Machine-learning estimates, not calculations

surrogate r2SCAN+rVV10 predicts that MoN(10$\bar{1}$0) (P6$_3$mc) grown on SrZrO$_3$(001) (Pnma) (remark: this method failed a lab check: work of separation) has a work of separation (WoS) of 2.13 J/m².
surrogate r2SCAN+rVV10 predicts that P4/mbm Hf3Si2(110) on Fm-3m Na2Te(110) (remark: this method failed a lab check: work of separation) has a work of separation (WoS) of 1.23 J/m².
surrogate r2SCAN+rVV10 gives LaRh(010) (Cmcm) grown on MgB$_2$(10$\bar{1}$1) (P6/mmm) a work of separation (WoS) of 1.91 J/m².
surrogate r2SCAN+rVV10 gives MgAg(110) (Pm$\bar{3}$m) grown on NiB(111) (Cmcm) a work of separation (WoS) of 2.33 J/m².
surrogate r2SCAN+rVV10 predicts that NbAu$_2$(10$\bar{1}$0) (P6/mmm) grown on ZrSi$_2$(021) (Cmcm) has a work of separation (WoS) of 3.61 J/m².
surrogate r2SCAN+rVV10 predicts that LaP(100) (Fm$\bar{3}$m) grown on CdSe(110) (F$\bar{4}$3m) has a work of separation (WoS) of 0.84 J/m².
surrogate r2SCAN+rVV10 predicts that Ti$_2$GaN(0001) (P6$_3$/mmc) grown on Ba$_2$Nb$_5$O$_9$(001) (P4/mmm) has a work of separation (WoS) of 2.48 J/m².
surrogate r2SCAN+rVV10 gives the TiAl(101)–rutile-type IrO$_2$(101) interface (remark: this method has passed no lab check, and failed one on pairs that react) an interfacial cleavage energy of 5.21 J/m².
surrogate r2SCAN+rVV10 predicts that I-4 Zr3Te(110) on Pm-3m SrHg(100) has a work of separation (WoS) of 2.49 J/m².
surrogate r2SCAN+rVV10 predicts that Mo$_2$C(101) (Pbcn) grown on Na(111) (Im$\bar{3}$m) has a work of separation (WoS) of 1.62 J/m².
surrogate r2SCAN+rVV10 gives ZrMo$_2$(111) (Fd$\bar{3}$m) grown on TaB$_2$(0001) (P6/mmm) a work of separation (WoS) of 6.58 J/m².
surrogate r2SCAN+rVV10 predicts that MoP(10$\bar{1}$0) (P$\bar{6}$m2) grown on Ta$_2$Se(001) (P4/nmm) has a work of separation (WoS) of 0.59 J/m².
surrogate r2SCAN+rVV10 predicts that Hf(10$\bar{1}$0) (P6$_3$/mmc) grown on CdO(100) (Fm$\bar{3}$m) (remark: this method failed a lab check: work of separation) has a work of separation (WoS) of 3.09 J/m².
surrogate r2SCAN+rVV10 gives Hf(0001) (P6$_3$/mmc) grown on RuAl(110) (Pm$\bar{3}$m) a work of separation (WoS) of 4.81 J/m².
surrogate r2SCAN+rVV10 gives P-6m2 WC(11-20) on Pm-3m YPt3(100) a work of separation (WoS) of 4.47 J/m².
surrogate r2SCAN+rVV10 gives BeSe(110) (F$\bar{4}$3m) grown on Ga$_4$GeO$_8$(20$\bar{1}$) (C2/m) a work of separation (WoS) of 0.71 J/m².